These calculated values have been blurred a little, so none is exact.

Approximate HSE06 puts the binding energy (positive if they attract) (between neutral defects) for the complex formed by a hydrogen interstitial defect and a nitrogen atom occupying an oxygen lattice site in tetragonal SnO at 1.30 eV.
At the approximate HSE06 level, the binding energy (positive if they attract) (between neutral defects) for the complex formed by a magnesium atom occupying a silicon lattice site and a fluorine atom occupying a carbon lattice site in 4H-SiC is 5.78 eV.
For the complex formed by a silicon atom occupying a hafnium lattice site and a gallium atom occupying a hafnium lattice site in HfZrO4 (Pc, ordered alloy), the approximate HSE06 metastable transition level below conduction band (-1/-2) is 0.51 eV.
Checked the approximate PBE0 transition level above valence band (+2/+1) for the complex formed by a nitrogen atom occupying an oxygen lattice site and a calcium atom occupying an yttrium lattice site in cubic Y2O3 (Ia-3) and got about 2.4 eV.
The table lists the approximate HSE06 metastable transition level below conduction band (+1/0) for the complex formed by a hydrogen interstitial defect and a hydrogen interstitial defect in monoclinic HfO2 (P21/c) as 4.49 eV.
Evaluating the binding energy (positive if they attract) (between neutral defects) for the complex formed by a fluorine atom occupying an oxygen lattice site and a carbon atom occupying an oxygen lattice site in HfO2 (Pca21) with approximate HSE06 gives about 3.2 eV.
